Approximate values from a learned model for materials that may not exist (not simulated directly)

When the La3Sn7/ZnTe(001) metal-semiconductor junction is calculated with ML-r2SCAN with HSE06 band edges (remark: this method failed a lab check), the electron barrier is 0.73 eV.
We ran ML-DFT (r2SCAN) on the (116) surface plane of V2NbCN2 (I4/mmm) and found that its surface energy is 1.47 J/m2.
When the Cu(111)/Li2ZrF6(10-11) interface, lattice match 2 is calculated with ML-r2SCAN+rVV10 with HSE06 band edges (remark: this method failed a lab check), the electron barrier is 1.82 eV.
We ran ML-r2SCAN+rVV10 with HSE06 band edges on an antimony substitutional on tellurium in LaYTe3 (Cmcm) (optimal growth conditions for forming the defect) (remark: further charges may be stable) and found that its formation energy with Fermi level in mid gap is 0.88 eV.
We ran ML-r2SCAN+rVV10 on C2/m CuAl(001) on Immm Sr2PdO3(001) (remark: this method failed a lab check) and found that its work of separation is 1.61 J/m².
We ran ML-r2SCAN+U on NaCaF3 (Pm-3m) and found that its mean electron effective mass is 0.55 m_e.
We ran ML-HSE06+SOC on the InxAl1−xP (x = 0.625)–AlAs1−xSbx (x = 0.375) heterointerface, strained to InP (001) (remark: this method failed a lab check) and found that its electron barrier from the first layer into the second is 0.06 eV.
We ran ML-r2SCAN+rVV10 on Tl2Cu7Hg7S2 (Cc) and found that its bulk modulus is 49.7 GPa.
We ran ML-DFT (r2SCAN) on the (041) surface plane of BaCu3Ga2 (Cmcm) and found that its adsorption energy of F by r2SCAN is -2.33 eV.
We ran ML-G0W0 with spin-orbit coupling on La3ScTe6 (Ia-3) and found that its estimated band gap is 1.81 eV.
We ran ML-DFT (r2SCAN) on AgCrTe2 (P2_1/m) and found that its static dielectric constant is 18.8.
We ran ML-DFT (r2SCAN) on HfMo2 on AlN(000-1) and found that its interface energy is 1.74 J/m².